Machine-learning estimates, not calculations

Task: estimate the ML-r2SCAN+rVV10 result for the P-3m1 La2O2Se(01-11)/P2_1/c HfO2(10-1) interface.
Answer: interface separation energy 1.43 J/m²

Task: estimate the ML-r2SCAN+rVV10 result for the I4/mmm WSi2(110)/P-3m1 BaMg2P2(0001) interface (remark: this method failed a lab check: work of separation).
Answer: interface separation energy 1.8 J/m²

Q: What does ML-r2SCAN+rVV10 give for Fd-3m YRh2(110) on Fm-3m HfB12(110)?
A: The interface separation energy is 5.06 J/m².

Q: What does ML-r2SCAN+rVV10 give for the R-3 CaPtF6(01-12)/R-3c CaCO3(10-11) interface?
A: The interface separation energy is 0.63 J/m².

Task: estimate the ML-r2SCAN+rVV10 result for Pnnm PtGe2(101) on Ibam V6Si5(110).
Answer: interface separation energy 2.7 J/m²

Task: estimate the ML-r2SCAN+rVV10 result for the Fd-3m MgSc2S4(100)/Cmce Bi2TeO6(010) interface.
Answer: interface separation energy 1.64 J/m²

Q: What does ML-r2SCAN+rVV10 give for the Pm-3m BaMoO3(111)/Fm-3m Co(111) interface?
A: The interface separation energy is 3.07 J/m².

Task: estimate the ML-r2SCAN+rVV10 result for the P4/mmm MnIr(101)/P6/mmm La10Si8O3(10-10) interface.
Answer: interface separation energy 2.78 J/m²

Task: estimate the ML-r2SCAN+rVV10 result for Nb(110) on a MoC(10−10) (tungsten carbide type) substrate (remark: this method has passed no lab check, and failed one on pairs that react).
Answer: work of interfacial separation per unit area 5.99 J/m²

Task: estimate the ML-r2SCAN+rVV10 result for the Fm-3m LaBi(100)/Pm-3m Po(100) interface.
Answer: interface separation energy 0.83 J/m²

Task: estimate the ML-r2SCAN+rVV10 result for P6/mmm YCo5(10-10) on P42/mnm MgF2(110) (remark: this method failed a lab check: work of separation).
Answer: interface separation energy 0.87 J/m²

Task: estimate the ML-r2SCAN+rVV10 result for the P6_3/mcm Y5Ge3(0001)/P6_3/mmc AuSn(0001) interface.
Answer: interface separation energy 3.18 J/m²